Surrogate-model predictions

Task: estimate the ML-estimated r²SCAN+rVV10 result for bcc W(111) on a BaHBr(001) substrate (remark: this method failed a lab check: work of separation).
Answer: work of separation 0.61 J/m^2

Q: What does ML-estimated r²SCAN+rVV10 give for Pm-3m Pd3Sn(110) on I-42d CuGaSe2(110) (remark: this method failed a lab check: work of separation)?
A: The work of separation is 1.63 J/m^2.

Task: estimate the ML-estimated r²SCAN+rVV10 result for Pr(0001) on a Ta₅Si₃(110) substrate.
Answer: work of separation 3.08 J/m^2

Q: What does ML-estimated r²SCAN+rVV10 give for P63/mmc Nb2GaC(0001) on Pm-3m RuAl(100)?
A: The work of separation is 6.14 J/m^2.

Task: estimate the ML-estimated r²SCAN+rVV10 result for P-3m1 PdTe2(0001) on P63/mmc Co(10-10).
Answer: work of separation 2.06 J/m^2

Task: estimate the ML-estimated r²SCAN+rVV10 result for Pm-3m ZrIr3(111) on P-3m1 BaMg2Sb2(0001) (remark: this method failed a lab check: work of separation).
Answer: work of separation 2.1 J/m^2

Q: What does ML-estimated r²SCAN+rVV10 give for a CuZn(110)/TaC(110) (rock salt structure) stack (remark: this method has passed no lab check, and failed one on pairs that react)?
A: The work of separation is 3.44 J/m^2.

Q: What does ML-estimated r²SCAN+rVV10 give for ZnF₂(101) on a Si₂N₂O(100) substrate?
A: The work of separation is 2.71 J/m^2.

Q: What does ML-estimated r²SCAN+rVV10 give for a Ba(110)/Zr-terminated CaZrO₃(010) (orthorhombic perovskite structure) stack (remark: this method failed a lab check: a work of adhesion's change between two substrates)?
A: The work of separation is 1.15 J/m^2.

Task: estimate the ML-estimated r²SCAN+rVV10 result for Si(111) on a tetragonal BaTiO₃(100) substrate.
Answer: work of separation 1.67 J/m^2

Task: estimate the ML-estimated r²SCAN+rVV10 result for Au(100) on a BaNbO₃(110) substrate.
Answer: work of separation 1.42 J/m^2

Q: What does ML-estimated r²SCAN+rVV10 give for Mo₃Ge(100) on a CdAs₂O₆(10-10) substrate (remark: this method failed a lab check: work of separation)?
A: The work of separation is 3.69 J/m^2.